ML-r²SCAN+U and HSE06 gives NaYNiWO6 (P21, #4) a largest shear piezoelectric strain coefficient of 6.6 pC/N.

ML-r²SCAN+rVV10 and r²SCAN gives CaSeS3 (Pna21, #33) a largest shear piezoelectric strain coefficient of 19.7 pC/N.

ML-r²SCAN+rVV10 and r²SCAN gives BaCaCdP2 (Cmc21, #36) a largest shear piezoelectric strain coefficient of 22.4 pC/N.

ML-r2SCAN gives Tb3LuO6 (Cmc21) a largest shear piezoelectric strain coefficient of 7.0 pC/N.

ML-r²SCAN+rVV10 and r²SCAN gives Sn2O3 (I41md) a largest shear piezoelectric strain coefficient of 8.8 pC/N.

ML-r2SCAN predicts that Sr2MgSnS5 (Cmc21, #36) has a largest shear piezoelectric strain coefficient of 19.1 pC/N.

ML-r2SCAN predicts that Ca3Sc4O9 (R3) has a largest shear piezoelectric strain coefficient of 13.5 pC/N.

ML-r²SCAN+rVV10 and r²SCAN predicts that SrHgS2 (R32, #155) has a largest shear piezoelectric strain coefficient of 15.4 pC/N.

ML-r²SCAN+U and HSE06 gives NiSc2TiO6 (R3, #146) a largest shear piezoelectric strain coefficient of 8.1 pC/N.

ML-r²SCAN+rVV10 and r²SCAN gives Ba2MgBiSb (Cmc21) a largest shear piezoelectric strain coefficient of 34 pC/N.

ML-r2SCAN gives GaHfPO6 (P42nm, #102) a largest shear piezoelectric strain coefficient of 4.6 pC/N.

ML-r2SCAN predicts that Er2AlO3N (I4mm, #107) has a largest shear piezoelectric strain coefficient of 6.3 pC/N.

ML-r2SCAN predicts that ordered Hf0.5Ti0.5O2 (P21212, #18) has a largest shear piezoelectric strain coefficient of 4.8 pC/N.

ML-r2SCAN gives MgNi3O4 (P-43m, #215) a largest shear piezoelectric strain coefficient of 7.6 pC/N.

ML-r2SCAN predicts that LaZr3F15 (R3m, #160) has a largest shear piezoelectric strain coefficient of 8.4 pC/N.

ML-r²SCAN+rVV10 and r²SCAN gives Zn4Ag8Sn4Te4Se9S3 (P1, #1) a largest shear piezoelectric strain coefficient of 10.9 pC/N.